Calculated results with some random noise added

approximate hybrid DFT (HSE06) gives O on F's site next to a vacancy of F in CaF2 (space group Fm-3m) a binding energy (Fermi energy at mid-gap, positive means attraction) of 0.59 eV.